* Ba₅Y₈Mn₄O₂₁ (I4/m), (110) surface: ML-DFT-r2SCAN ionisation energy 2.3 eV
* Y₅MnZn₆ (Cmmm): ML-DFT-r2SCAN E_f -0.3 eV/atom
* La₃Ni/ZrO₂ interface: ML-DFT-r2SCAN (remark: a learned potential made the glass) unrelaxed W_sep 3.8 J m⁻²
* RbGaAs₂O₇ (P-1), (20-1) surface: ML-DFT-r2SCAN ionisation energy 7.0 eV